| formula | space group | case | theory | result |
|---|---|---|---|---|
| cobalt indium sulfide CoInS2 | I-42d, #122 | (110)-oriented surface | an ML model of the study of adsorption in HSE06+D4 (starting from r²SCAN+rVV10's structures) | S adsorption energy (HSE06+D4) 0.25 eV |
| Ni3Co13Fe2Al11Mn3(30-31) | P-6m2, #187 | - | ML-RPBE | energy of nitrogen adsorption with the revised Perdew–Burke–Ernzerhof (RPBE) functional -0.76 eV |
| rhenium telluride ReTe2 | P-1, #2 | (001)-oriented surface | an ML model of the study of adsorption in HSE06+D4 (starting from r²SCAN+rVV10's structures) | S adsorption energy (HSE06+D4) 1.01 eV |
| Ca-Mg-Ir compound Ca3Mg7Ir4 | C2/m, #12 | (100)-oriented surface | ML-r2SCAN | r2SCAN-calculated chlorine adsorption energy ΔE_Cl -2.65 eV |
| AgAu4 | Immm | (001) surface | an ML model of the study of adsorption in HSE06 (starting from r²SCAN+rVV10's structures) | HSE06 ΔE_ads(H) 0.08 eV |
| Y2Co3Ga | R-3m | (0001) surface | ML-RPBE | energy of nitrogen adsorption with the revised Perdew–Burke–Ernzerhof (RPBE) functional -1.48 eV |
| CuCd4S5 | P-4m2 | (1110) surface | ML-RPBE | energy of hydrogen adsorption with the revised Perdew–Burke–Ernzerhof (RPBE) functional -0.35 eV |
| FePd5Al2 | Pbam | (110) surface | ML-RPBE | energy of hydrogen adsorption with the revised Perdew–Burke–Ernzerhof (RPBE) functional -0.32 eV |